Estimated by a model fitted to DFT

Q: What does surrogate HSE06 give for As substituting for O next to a Hf atom occupying an Y site in cubic Y2O3 (Ia-3) (remark: shallow levels aren't counted)?
A: The ε(-1/-2) referenced to the valence band edge is 5.54 eV.

Task: estimate the ML-HSE06 result for N on O's site next to interstitial Co in anatase TiO2 (remark: shallow levels aren't counted).
Answer: transition level above valence band (+1/0) 2.89 eV

Task: estimate the estimated HSE06 result for the Cu interstitial immediately neighbouring the Cu interstitial in monoclinic HfO2 (P21/c) (remark: shallow levels aren't counted).
Answer: position of the 0/-2 level above the VBM 5.13 eV

Task: estimate the ML-estimated HSE06 result for a nearest-neighbor pair of a V_O vacancy and a Zr atom occupying a Mg site in rock-salt MgO (remark: shallow levels aren't counted).
Answer: transition level for +1/0 relative to the VBM 5.29 eV

Q: What does surrogate HSE06 give for F occupying one Si site and Au substituting for Si side by side in diamond cubic Si (Fd-3m) (remark: shallow levels aren't counted)?
A: The transition level for +2/+1 relative to the VBM is 0.34 eV.

Q: What does ML-estimated HSE06 give for gold in place of one silicon atom paired with magnesium on the silicon site in 4H-SiC (P63mc) (remark: shallow levels aren't counted)?
A: The transition level above valence band (0/-1) is 0.71 eV.

Task: estimate the surrogate HSE06 result for Li on Si's site next to S on N's site in β-Si3N4 (remark: shallow levels aren't counted).
Answer: E(0/-1) − E_VBM 1.76 eV

Task: estimate the ML-predicted HSE06 result for Sn on Ga's site next to Ta on Ga's site in β-Ga2O3 (C2/m) (remark: shallow levels aren't counted).
Answer: +2/+1 level relative to the VBM 3.46 eV

Task: estimate the ML-predicted HSE06 result for the 1NN complex of one Re atom in place of a host Ga atom with Sn at a site normally held by Ga in wurtzite GaN (remark: shallow levels aren't counted).
Answer: +4/+3 ionization level above the VBM 0.15 eV

Q: What does ML-HSE06 give for the nearest-neighbour configuration of the N vacancy and one Cu atom in an interstitial position in h-BN (remark: shallow levels aren't counted)?
A: The thermodynamic charge transition level (0/-1) from the valence band is 4.88 eV.

Task: estimate the estimated HSE06 result for a vacancy left by a missing Si atom and Sc on the Hf sublattice on neighbouring sites in zircon-type HfSiO4 (remark: shallow levels aren't counted).
Answer: -1/-2 level, VBM-referenced 2.56 eV

Q: What does ML-HSE06 give for the first-neighbour pair formed by a single C atom replacing O and substitutional Hf on the Zn site in wurtzite ZnO (P63mc) (remark: shallow levels aren't counted)?
A: The ε(+2/+1) − E_V is 0.74 eV.